A fitted model's guesses for possibly hypothetical materials (not calculations).

Calculations on 6H SiC(0001)B with a Cu3PSe4(010) overlayer with ML-r²SCAN+rVV10 (remark: this method failed a lab check) yield a work of separation per unit area of 1.67 J/m2.
Calculations on YMg(100) with a NbP(001) overlayer with ML-r²SCAN+rVV10 (remark: this method failed a lab check) yield a work of separation per unit area of 3.29 J/m2.
With ML-r²SCAN+rVV10, we obtain for Cs2PtCl6(110) with a cubic SrZrO3(110) overlayer, coincidence cell 2 (remark: this method failed a lab check) a work of separation per unit area of 0.37 J/m2.
Calculations on Y2MoO6(010) with a Cs2HgO2(001) overlayer, coincidence cell 3 with ML-r²SCAN+rVV10 (remark: this method failed a lab check) yield a work of separation per unit area of 0.28 J/m2.